At the ML-r2SCAN level, the (01-13) surface of Sc3Co4Pd2In3 in P-3m1 shows a work function of 4.05 eV.